monolayer ZrSe3 on MoSi2(110) | ML-r²SCAN+rVV10 | energy per unit area to separate the interface into unrelaxed slabs: 1.5 J/m2
PdBi2/monolayer PdSe2 junction | ML-r²SCAN+rVV10 | energy per unit area to separate the interface into unrelaxed slabs: 0.4 J/m2
monolayer BiOBr on HfTe2 | ML-r²SCAN+rVV10 | energy per unit area to separate the interface into unrelaxed slabs: 0.2 J/m2
ZrN (100)/monolayer Bi2Se3 junction | ML-r²SCAN+rVV10 | energy per unit area to separate the interface into unrelaxed slabs: 1.7 J/m2
monolayer α-In2Se3 (octahedral In down) on Al(110) | ML-r²SCAN+rVV10 | energy per unit area to separate the interface into unrelaxed slabs: 1.7 J/m2
Re (0001)/monolayer SnS junction | ML-r²SCAN+rVV10 | energy per unit area to separate the interface into unrelaxed slabs: 2.7 J/m2
Mo (110)/monolayer phosphorene junction | ML-r²SCAN+rVV10 | energy per unit area to separate the interface into unrelaxed slabs: 4.8 J/m2
Pt (100)/monolayer HfSe2 junction | ML-r²SCAN+rVV10 | energy per unit area to separate the interface into unrelaxed slabs: 1.5 J/m2